Recall: the ML-estimated linear thermal expansion coefficient of Yb2Ni3P is 14.3 10⁻⁶/K.